Surrogate-model predictions

1. tetragonal CuGaSe2 (101) deposited on half-Heusler NbFeSb (110): ML-estimated r2SCAN+rVV10 ideal work of separation 1.66 J/m²
2. Hf(0001) on AlF3(11−20) (rhombohedral trifluoride structure): ML-estimated r2SCAN+rVV10 (remark: this method failed a lab check: a work of adhesion's change between two substrates) ideal work of separation 1.13 J/m²
3. trigonal Mg3Sb2 (0001) deposited on rhombohedral Ge4As2Te7 (0001): ML-estimated r2SCAN+rVV10 ideal work of separation 0.37 J/m²
4. hexagonal WC (11-20) deposited on hexagonal close-packed Lu (0001): ML-estimated r2SCAN+rVV10 ideal work of separation 4.07 J/m²
5. R-3c LaAlO3(11-20) on Fd-3m Si(110): ML-estimated r2SCAN+rVV10 ideal work of separation 1.97 J/m²
6. rhombohedral Ge4As2Te7 (0001) deposited on orthorhombic LaGaO3 (110): ML-estimated r2SCAN+rVV10 ideal work of separation 0.29 J/m²
7. cubic Sc3InN (100) deposited on fcc Cu (100): ML-estimated r2SCAN+rVV10 ideal work of separation 2.74 J/m²
8. Fm-3m Th(100) on Fm-3m ScSb(100): ML-estimated r2SCAN+rVV10 ideal work of separation 1.6 J/m²
9. face-centered cubic Pb (100) deposited on tetragonal BaHI (001): ML-estimated r2SCAN+rVV10 (remark: this method failed a lab check: work of separation) ideal work of separation 0.25 J/m²
10. tetragonal Ti4O5 (100) deposited on tetragonal TaMoN (001): ML-estimated r2SCAN+rVV10 ideal work of separation 2.13 J/m²
11. film of La (111) on V-ended A15-type V3Si (001): ML-estimated r2SCAN+rVV10 (remark: this method has passed no lab check, and failed one on pairs that react) ideal work of separation 2.85 J/m²
12. H-phase Ti2AlN (0001) deposited on CaF2-type NiSi2 (111): ML-estimated r2SCAN+rVV10 ideal work of separation 4.21 J/m²
13. anti-ThCr2Si2-type La2BiO2 (101) deposited on orthorhombic Sr2SnS4 (100): ML-estimated r2SCAN+rVV10 (remark: this method failed a lab check: work of separation) ideal work of separation 0.88 J/m²
14. tetragonal CrO2 (100) deposited on orthorhombic BaPdS2 (110): ML-estimated r2SCAN+rVV10 (remark: this method failed a lab check: work of separation) ideal work of separation 0.94 J/m²
15. hexagonal Hf (0001) deposited on face-centered cubic Th (100): ML-estimated r2SCAN+rVV10 ideal work of separation 2.79 J/m²
16. orthorhombic BaPd (111) deposited on cubic HfN (100): ML-estimated r2SCAN+rVV10 ideal work of separation 1.34 J/m²
17. hexagonal MoP (10-10) deposited on orthorhombic PtGe (001): ML-estimated r2SCAN+rVV10 ideal work of separation 1.98 J/m²
18. β-DyH2 (111) deposited on hexagonal close-packed Os (10-11): ML-estimated r2SCAN+rVV10 ideal work of separation 3.46 J/m²
19. rock-salt NbN (100) deposited on body-centered cubic W (110): ML-estimated r2SCAN+rVV10 ideal work of separation 3.77 J/m²
20. hexagonal YCu5 (0001) deposited on orthorhombic NiSi (001): ML-estimated r2SCAN+rVV10 ideal work of separation 3.23 J/m²
21. film of Zn (0001) on B-type pentoxide-type Nb2O5 (111): ML-estimated r2SCAN+rVV10 (remark: this method failed a lab check: a work of adhesion's change between two substrates) ideal work of separation 0.47 J/m²
22. MgCu2-type HfMo2 (100) deposited on cubic Mo3Ge (100): ML-estimated r2SCAN+rVV10 ideal work of separation 5.15 J/m²
23. cubic TiIr3 (111) deposited on InSe (0001) [P-6m2]: ML-estimated r2SCAN+rVV10 (remark: this method failed a lab check: work of separation) ideal work of separation 1.24 J/m²
24. rhombohedral B13C2 (01-12) deposited on Mn5Si3-type Ti5Si3 (10-10): ML-estimated r2SCAN+rVV10 ideal work of separation 4.68 J/m²
25. rhombohedral Ni3Se2 (10-11) deposited on orthorhombic OsP2 (101): ML-estimated r2SCAN+rVV10 (remark: this method failed a lab check: work of separation) ideal work of separation 2.16 J/m²
26. orthorhombic ZrPtGe (100) deposited on cubic TaN (100): ML-estimated r2SCAN+rVV10 ideal work of separation 2.72 J/m²
27. tetragonal Zr3Te (110) deposited on orthorhombic CaZrO3 (100): ML-estimated r2SCAN+rVV10 (remark: this method failed a lab check: work of separation) ideal work of separation 2.14 J/m²
28. rock-salt NbN (100) deposited on hcp Er (0001): ML-estimated r2SCAN+rVV10 ideal work of separation 2.97 J/m²
29. antifluorite K2Te (111) deposited on hexagonal CdS (11-20): ML-estimated r2SCAN+rVV10 ideal work of separation 0.44 J/m²
30. Im-3m Li(100) on P63/mmc Co(0001): ML-estimated r2SCAN+rVV10 ideal work of separation 2.22 J/m²
31. B32 LiGa (110) deposited on cubic TaC (100): ML-estimated r2SCAN+rVV10 ideal work of separation 1.34 J/m²
32. B2 ThTe (110) deposited on tetragonal FeNi (001): ML-estimated r2SCAN+rVV10 ideal work of separation 2.4 J/m²